These calculated values have been blurred a little, so none is exact.

Entry for the 2D heterostructure InSe/SnS: approximate r²SCAN+rVV10 with HSE06 band edges conduction-band offset (top layer minus the bottom layer) = about -0.76 eV.
The approximate r²SCAN+rVV10 with HSE06 band edges prediction for the valence-band offset (bottom layer minus the top layer) of the 2D heterostructure arsenene/WSi2N4 (remark: this method failed a lab check: barrier for holes) is about 0.12 eV.
Approximate r2SCAN | the In0.5Al0.5P/In0.5Ga0.5P(001) heterojunction with an interfacial As_P defect (1.55 × 10¹⁴ atoms per square centimeter) | ΔE_seg (In0.5Ga0.5P bulk → interface) | -0.02 eV
The table lists the approximate r²SCAN+rVV10 work per unit area to separate the interface into two free surfaces for Fm-3m LaSe (100) grown on C2/m TiO (20-1) as 1.01 J/m^2.
[approximate r²SCAN+rVV10 with HSE06 band edges] The n-type Schottky barrier height for Fd-3m LaRu2 (110) deposited on F-43m ScPdSb (110) (remark: this method failed a lab check: a barrier's change between two metals on one substrate) is about 0.49 eV.
Approximate dielectric-dependent hybrid + spin-orbit coupling conduction-band offset (second layer minus the first layer) for the junction between LaGa0.5Sc0.5O3 and CaZr0.25Sn0.75O3 grown on LaGa0.5Sc0.5O3(001) (remark: this method failed a lab check: barrier for electrons): -1.64 eV.
What does approximate r2SCAN give for the migration barrier along [0 1 0] of Cu migration by the interstitial mechanism in Ga2O3 (C2/m, β-phase, charge +1)? about 0.16 eV.
The table lists the approximate r2SCAN valence-band offset (InAs minus GaSb) for the interface between InAs and the GaSb(001) substrate as about -0.51 eV.
In the approximate r2SCAN description of P in Au at 450 K, the lowest site segregation energy ΔE_seg is about -0.68 eV.
With approximate r2SCAN, the impurity-vacancy binding energy (positive for attraction) for Al migration by the vacancy mechanism in Nb (Im-3m, bcc, on Nb's site, paired with a vacancy of Nb) is about 0.3 eV.
The short answer is that the approximate r2SCAN acceptor ionization energy (0/1-) for the Ta_Hf–Zr_Hf pair in HfO2 (hafnium oxide) (Pca2_1) is 3.37 eV.
Based on approximate HSE06, the (2+/1+) CTL above the VBM for the Va_F–Va_F pair in CaF2 (calcium fluoride) (Fm-3m) is estimated at 6.5 eV.
